Calculated results with some random noise added

With approximate HSE06, we obtain for the O vacancy (VO) in o-hafnia (Pca21) an E(-1/-2) - E_VBM of 5.26 eV.
With approximate HSE06, we obtain for the N vacancy adjacent to a Ge-for-Al substitution (VN–GeAl) in AlN (aluminum nitride) (remark: Ge_Al–v_N(+4) may not be converged; at or just beyond a band edge in HSE06) an E(+4/+3) - E_VBM of 0.04 eV.
With approximate HSE06, we obtain for a C-for-O substitution adjacent to a B-for-Si substitution (CO–BSi) in α-quartz silica (P3221) an E(-1/-2) - E_VBM of 7.03 eV.
Calculations on substitutional Se adjacent to substitutional As (SeSi–AsSi) in Si (silicon) with approximate HSE06 yield an E(+1/0) - E_VBM of 0.7 eV.
Calculations on Ta on Zr's site in monoclinic ZrO2 (P21/c) with approximate HSE06 yield an E(+1/0) - E_VBM of 4.46 eV.
Calculations on N at an interstitial site adjacent to a Ti-for-Si substitution (N(i)–Ti(Si)) in 4H-silicon carbide with approximate HSE06 (remark: Ti_Si–N_i can rearrange into a lower defect) yield an E(+1/0) - E_VBM of 0.74 eV.
With approximate HSE06, we obtain for an Y-for-Al substitution adjacent to a C-for-O substitution (YAl–CO) in sapphire (aluminum oxide) (remark: C_O–Y_Al(+6) may not be converged; C_O–Y_Al(+4) may not be converged; the host may rearrange around C_O–Y_Al(+4); the host may rearrange around C_O–Y_Al(+6)) an E(+6/+4) - E_VBM of 1.83 eV.